1. In(101) on NiSi(111) (MnP structure): ML-r²SCAN+rVV10 spacing 1.78 Å
2. Sr-terminated cubic perovskite-structured SrVO3(001) with a Rh(001) overlayer: ML-r²SCAN+rVV10 spacing 2.66 Å
3. Ti-terminated 211 MAX-structured Ti2SC(0001) with an Ir(111) overlayer: ML-r²SCAN+rVV10 spacing 2.25 Å
4. baryte-structured BaSO4(001) with an AgMg(110) overlayer: ML-r²SCAN+rVV10 spacing 2.22 Å
5. Rh(001) on TaN(11−20) (ε-TaN structure): ML-r²SCAN+rVV10 spacing 1.79 Å
6. FeB-structured TiB(210) with a Cr(110) overlayer: ML-r²SCAN+rVV10 spacing 1.81 Å
7. K-terminated cubic perovskite-structured KMgF3(001) with an Al(001) overlayer: ML-r²SCAN+rVV10 spacing 3.05 Å
8. rock salt-structured LiCl(001) with a Zn(0001) overlayer: ML-r²SCAN+rVV10 spacing 3.44 Å
9. W(110) on ScPO4(100) (zircon structure): ML-r²SCAN+rVV10 spacing 2.04 Å
10. CoAl(110) on Sr-ended SrVO3(001) (cubic perovskite structure): ML-r²SCAN+rVV10 spacing 2.97 Å
11. CoO-terminated delafossite-structured PtCoO2(01−11) with a Cr(110) overlayer: ML-r²SCAN+rVV10 spacing 1.45 Å
12. monazite-structured LaPO4(001) with a Pb(001) overlayer: ML-r²SCAN+rVV10 spacing 2.37 Å
13. rock salt-structured NaF(001) with a Ba(110) overlayer: ML-r²SCAN+rVV10 spacing 2.93 Å
14. Al(001) on NbO(110) (niobium monoxide structure): ML-r²SCAN+rVV10 spacing 1.66 Å
15. Co(0001) on V-ended V3Si(111) (A15 structure): ML-r²SCAN+rVV10 spacing 1.63 Å
16. SiO2(101) (α-cristobalite type) with a RuAl(110) overlayer: ML-r²SCAN+rVV10 spacing 2.40 Å